Estimates, from a fitted model

compound | ML-estimated fundamental band gap [eV]
Sr$_{5}$Ga$_{4}$Se$_{4}$S$_{7}$ is 2.84
TlLiIn$_{2}$Se$_{4}$ is 1.80
Rb$_{3}$AlH$_{6}$ is 4.10
Ga$_{0.8}$Bi$_{1.2}$O$_{3}$ is 2.89
BaK$_{0.2}$Na$_{0.8}$B$_{5}$O$_{9}$ is 4.48
AgHg$_{2}$Ga$_{0.25}$In$_{0.75}$S$_{4}$ is 1.24
Na$_{0.2}$Rb$_{0.8}$GdO$_{2}$ is 5.15
NdZnO$_{2}$ is 3.11
PrEuAgTe$_{2}$S is 1.32
KFe$_{2}$NbO$_{5}$ is 1.92
VAs$_{0.2}$P$_{1.8}$H$_{4}$O$_{9}$ is 2.85
Ag$_{2}$Ge$_{4}$S$_{9}$ is 2.58
Na4Mn(SiO3)2 is 4.13
NaNiErF$_{6}$ is 5.55
LiEu$_{3.9}$Sr$_{0.1}$B$_{3}$N$_{6}$ is 1.38
Cs$_{2}$Hg$_{3}$Te$_{4}$ is 1.82